We used a machine-learned model to estimate what the named method would give for every value below; these are not calculations or measurements. Some random noise has been added.

The surrogate HSE06 value of the pair stabilization energy (energy saved by combining two neutral defects into a neutral complex) for the Se-on-Te substitution next to the S_i defect in zinc-blende ZnTe is about 0.7 eV.
For the Mg(0001)/W-ended W2B(001) (CuAl2 structure) junction incorporating 7.0 F atoms per square nanometre (remark: this method has passed no lab check, and failed one on pairs that react), we find the surrogate r2SCAN+rVV10 work of separation to be 2.4 J/m2.
Density functional theory with surrogate HSE06 puts the pair binding strength (energy by which the neutral pair lies below its separate neutral constituents) for the first-neighbour pair formed by one Se atom in place of a host O atom and the H-on-O substitution in SrTiO3 (I4/mcm) at 0.2 eV.
In the case of substitutional C at the boundary between Ge(111) and a film of Hf5Si3 (Mn5Si3 type) (remark: an idealized interface), the best-site segregation energy (interface minus semiconductor interior) from surrogate r2SCAN is -3.3 eV.
